{"compound": "Ca2ZrO2S2", "space_group": "C2/m", "method": "ML-r2SCAN shifted to the HSE06 gap", "absorption threshold for vertical transitions at α = 10 μm⁻¹ [eV]": 4.28}
{"compound": "TaZr2Ti3N6", "space_group": "C2/m", "method": "ML-r2SCAN meta-GGA", "imaginary part of the dielectric constant due to interband transitions at 3 eV": 1.86}
{"compound": "Zn0.6875Mg0.3125Se/Si0.0625Ge0.875Sn0.0625 on GaAs(110)", "method": "ML-HSE06 + spin-orbit coupling", "predicted band gap of the second layer [eV]": 0.548}
{"compound": "In2PbMg2Cl6", "space_group": "P31", "method": "ML-HSE06 hybrid DFT", "predicted energy gap including spin-orbit interaction [eV]": 2.92}